Task: estimate the ML-r2SCAN+rVV10 result for Ca(001) deposited on Nb2C(0001) (remark: this method failed a lab check).
Answer: interface separation energy 2.0 J/m2